Neural-network predictions for known or invented materials (not calculations)

Task: estimate the ML-r²SCAN+rVV10 result for a-W0.11Sb0.3P0.22Se0.37 (remark: a learned potential made the glass).
Answer: Young's modulus 30 GPa

Task: estimate the ML-r²SCAN+rVV10 result for a-Ge0.47As0.2Sb0.2Te0.13 (remark: a learned potential made the glass).
Answer: Young's modulus 43 GPa

Q: What does ML-r²SCAN+rVV10 give for a-Ga0.37Sn0.35In0.28O1.67 (remark: a learned potential made the glass)?
A: The Young's modulus is 121 GPa.

Q: What does ML-r²SCAN+rVV10 give for a-Ga0.67Si0.33O1.665 (remark: a learned potential made the glass)?
A: The Young's modulus is 84 GPa.